Estimated by a model fitted to DFT

We ran ML-estimated r2SCAN+rVV10 on cubic ScAl3 (100)/tetragonal MoSi2 (101) and found that its work of separation (WoS) is 2.79 J m⁻².